SnBi2Se4 in bilayer form by ML-r2SCAN+rVV10 (remark: this method failed a lab check) → ideal work of separation 0.30 J/m²
bilayer ZrTe3 by ML-r2SCAN+rVV10 (remark: this method failed a lab check) → ideal work of separation 0.38 J/m²
NiI2O8 in bilayer form by ML-r2SCAN+rVV10 (remark: this method failed a lab check) → ideal work of separation 0.50 J/m²
Ta2NiTe6 in bilayer form by ML-r2SCAN+rVV10 (remark: this method failed a lab check) → ideal work of separation 0.35 J/m²